Machine-learning estimates, not calculations

[ML-HSE] wurtzite GaN (P63mc), Na on Ga's site next to interstitial Cr (remark: shallow levels aren't counted): (+2/+1) double donor level above the valence band = 0.51 eV
[estimated HSE] monoclinic Ga2O3, titanium–rhenium complex (TiGa–ReGa) (remark: shallow levels aren't counted): (+2/+1) double donor level above the valence band = 3.08 eV
[ML-HSE] θ-Al2O3 (C2/m, No. 12), fluorine–cobalt complex (F_i–Co_i) (remark: shallow levels aren't counted): acceptor ionization energy (0/-1) = 6.01 eV
[ML-estimated HSE] monoclinic ZrO2 (P21/c), vacancy of O next to interstitial Cu (remark: shallow levels aren't counted): acceptor ionization energy (0/-1) = 4.79 eV
[ML-estimated HSE] 4H-SiC (P63mc), F on C's site next to Sn on C's site (remark: shallow levels aren't counted): acceptor ionization energy (0/-1) = 2.84 eV
[ML-predicted HSE] monoclinic HfO2 (P21/c, No. 14), tungsten–lithium complex (WHf–LiHf) (remark: shallow levels aren't counted): (+2/+1) double donor level above the valence band = 0.7 eV
[estimated HSE] bixbyite Y2O3, sodium–arsenic complex (Na_i–As_O) (remark: shallow levels aren't counted): (+2/+1) double donor level above the valence band = 2.13 eV
[surrogate HSE] diamond cubic Si, hydrogen–fluorine complex (H_i–F_Si) (remark: shallow levels aren't counted): (+1/0) donor level above the valence band = 0.64 eV